Predictions of a model fitted to DFT for materials that may not exist:

Crystal & Symmetry & Functional & Remark & Result \\
\hline
amorphous tin gallium indium oxide (Ga/(Sn+Ga+In) = 0.11, In/(Sn+Ga+In) = 0.07) & - & ML-DFT-r2SCAN & a learned potential made the glass & static dielectric constant 14.5 \\
Rh (001) on top of YVO$_4$ (100) (zircon type) & - & ML-r²SCAN+rVV10 with HSE06 band edges & - & Schottky barrier height for electrons 0.68 eV \\
tetragonal Ca-Ag-Tc compound Ca$_5$Ag$_2$Tc & No. 140 & ML-DFT-r2SCAN & - & predicted bandgap energy 0.00 eV \\
amorphous Si$_{0.65}$Ta$_{0.23}$Ca$_{0.12}$O$_2$ & - & ML-DFT-r2SCAN & a learned potential made the glass & static dielectric constant 7.00 \\